# Machine-learning estimates for materials that may not exist (not simulated directly)

amorphous Ga2Zn2O5 on GaN was studied in ML-r2SCAN with hybrid band edges (remark: a learned potential made the glass; this method failed a lab check), where its electron tunneling barrier equals -0.02 eV.
the amorphous Al0.8Ta0.2O1.46N0.16–InSb interface was studied in ML-r2SCAN with hybrid band edges (remark: a learned potential made the glass; this method failed a lab check), where its electron tunneling barrier equals 3.10 eV.